These calculated values have been blurred a little, so none is exact.

Going by approximate DFT-r2SCAN, the top of the highest hop in which the guest moves for vacancy-assisted diffusion of substitutional S on O sites in rutile titanium dioxide (charge state +2) should be about 0.0 eV.
For the electron barrier for the Rh(111)–rock salt-structured BaO(110) interface, the approximate r2SCAN+rVV10 with HSE06 band edges value is about 1.4 eV.
Approximate DFT-HSE06 transition level below conduction band (+2/0) for a nearest-neighbor Cl_O–Ge_Al pair in corundum (alumina): about 3.26 eV.
For reference, the approximate r2SCAN+rVV10 with HSE06 band edges electron barrier from the lower sheet into the upper for a MoSSe/PtSSe van der Waals heterostructure is 0.41 eV.
Within the approximate DFT-HSE06 approximation, the binding energy (positive if they attract) (between neutral defects) for a nearest-neighbor Al_C–S_C pair in diamond (carbon) takes the value 4.08 eV.
The segregation energy at the deepest site obtained with approximate DFT-r2SCAN for a solid solution of oxygen in tungsten at a temperature of 700 K is about -3.69 eV.
For a nearest-neighbor C_O–Mg_Zr pair in monoclinic zirconia, the lowest energy found relative to the nearest pair (charge -4, 4.52 Å apart) expected from approximate DFT-r2SCAN is about -0.60 eV.
We consider vacancy-assisted diffusion of substitutional F on O sites in bixbyite yttrium oxide (charge state +3) (remark: The guest and the vacancy have formal charges of one sign, so they may repel, and be kept together only by the definition), for which the approximate DFT-r2SCAN migration barrier (in all three dimensions) is 1.3 eV.
